At the ML-r2SCAN+rVV10 with HSE06 band edges level, the NdOCl (001)/Bi2O2Te (101) interface (remark: 4f levels left out) shows a valence band discontinuity ΔE_v (positive if higher in NdOCl) of -3.88 eV. According to ML-r2SCAN+rVV10 with HSE06 band edges, the PtS2 (0001)/CdZnTe2 (100) [zincblende (110)] interface has a valence band discontinuity ΔE_v (positive if higher in PtS2) of -0.47 eV. According to ML-r2SCAN+rVV10 with HSE06 band edges, the ZnTe (110)/LaSF (101) interface, coincidence cell 4 has a valence band discontinuity ΔE_v (positive if higher in ZnTe) of 1.65 eV. According to ML-r2SCAN+rVV10 with HSE06 band edges, the LaLuO3 (100)/Cu2MgSiS4 (010) interface has a valence band discontinuity ΔE_v (positive if higher in LaLuO3) of -1.61 eV. At the ML-r2SCAN+rVV10 with HSE06 band edges level, the CdF2 (110)/SiC2N4 (110) interface shows a valence band discontinuity ΔE_v (positive if higher in CdF2) of -1.82 eV. At the ML-r2SCAN+rVV10 with HSE06 band edges level, the GeSe (100)/BaGeF6 (01-12) interface shows a valence band discontinuity ΔE_v (positive if higher in GeSe) of 5.57 eV. According to ML-r2SCAN+rVV10 with HSE06 band edges, the Rb2O (111)/SrTa4O11 (11-20) interface has a valence band discontinuity ΔE_v (positive if higher in Rb2O) of 2.12 eV. According to ML-r2SCAN+rVV10 with HSE06 band edges, the RbYS2 (11-20)/Cu2HgSiS4 (010) interface has a valence band discontinuity ΔE_v (positive if higher in RbYS2) of -0.43 eV. At the ML-r2SCAN+rVV10 with HSE06 band edges level, the ZnAl2O4 (110)/Cu2WS4 (001) interface shows a valence band discontinuity ΔE_v (positive if higher in ZnAl2O4) of -1.38 eV. According to ML-r2SCAN+rVV10 with HSE06 band edges, the cubic GaN (100)/YSF (0001) interface has a valence band discontinuity ΔE_v (positive if higher in GaN) of 0.06 eV. According to ML-r2SCAN+rVV10 with HSE06 band edges, P21/m HfS3(001) on Pm-3m BaZrO3(110) has a valence band discontinuity ΔE_v (positive if higher in HfS3) of 0.30 eV. At the ML-r2SCAN+rVV10 with HSE06 band edges level, Fd-3m La2Zr2O7(110) on C2/c Ba2ZnO3(010) shows a valence band discontinuity ΔE_v (positive if higher in La2Zr2O7) of -1.32 eV.